# Estimates from a network trained on simulations for possibly hypothetical materials (not simulated directly)

Crystal	Space group	Case	Method	Remark	Result
WMnBa2O6	C2/m	-	ML-HSE06	-	formation energy -2.62 eV/atom
SrO–SiO2–Y2O3 glass (54.5 mol% SrO, 40.8 mol% SiO2, 4.7 mol% Y2O3)	-	-	an ML model of a learned potential	-	density 3.87 g/cm³
Ta7BiSr8Rb8O32	P1	-	ML-HSE06	-	estimated band gap 3.63 eV
VHf2B6	P6/mmm	-	ML-r2SCAN	-	plasma frequency 4.44 eV
Ca9NiW4O21	C2/c	-	ML-r2SCAN+U	-	hole mass 8.9 m_e
Cu21Hf7S35O3	F-43m	-	ML-r2SCAN	without LO-TO splitting	highest zone-center phonon frequency 520 cm-1
MgMnSb4S8	R3m	-	ML-r2SCAN	-	hole mass 1.44 m_e
TaSc4N4	C2/m	(131) slab	ML-r2SCAN	-	work function 2.58 eV
Zr2Ge3	I-4m2	-	ML-r2SCAN	-	shear modulus 75 GPa
Ta2O5–SiO2 glass (49.3 mol% Ta2O5, 50.7 mol% SiO2)	-	-	ML-r2SCAN+rVV10	a learned potential made the glass	formation energy -3.00 eV/atom
HfScO3	P6_3/m	-	ML-r2SCAN+U	without LO-TO splitting	highest zone-center phonon frequency 695 cm-1
Cd0.25Mg0.75S0.9375Se0.0625/Al0.5Ga0.5As on InAs(001)	-	-	ML-HSE06+SOC	this method failed a lab check	electron barrier from the first layer into the second -0.14 eV
Ca3GeSe3S	P2_1	-	ML-r2SCAN	-	electronic permittivity 7.17
Ti3Ta3Sr3Ge11	Cmmm	-	ML-r2SCAN	-	mean linear thermal expansion at 300 K 10.9 ppm/K
Zr4GeSb	P4/mcc	-	ML-r2SCAN	-	estimated band gap 0.00 eV
Sr3MnPu2O9	P4/nmm	-	ML-r2SCAN	-	hole mass 2.53 m_e
Ca4CuAgHgAs4Rh	I-4	-	ML-r2SCAN	-	bulk modulus 66 GPa
AlAuSi2	Cmcm	-	ML-r2SCAN	-	shear modulus 36.8 GPa
PoSbOsAuO8	P63/mmc	Sb and O on each other's sites, charge: 0	ML-r2SCAN+rVV10	-	energy to exchange two nearby atoms 7.03 eV
Ge18Si34Te48 glass (at.%)	-	-	ML-r2SCAN+rVV10	a learned potential made the glass	density 4.50 g/cm³
Al	P63/mmc	dilute Ga solute	ML-r2SCAN	-	heat of solution from its element 0.36 eV
Ir3CuNb8ScSr4	Pmm2	-	ML-r2SCAN	-	plasma frequency 2.75 eV
zirconium silicon telluride/ML zirconium disulfide contact	-	-	ML-r2SCAN+rVV10 with HSE06 band edges	this method failed a lab check	electron barrier 0.29 eV
GaNb2C	P6_3/mmc	paired Ga-on-Nb and Nb-on-Ga antisites, charge: 0	ML-r2SCAN	-	energy to exchange two nearby atoms 3.93 eV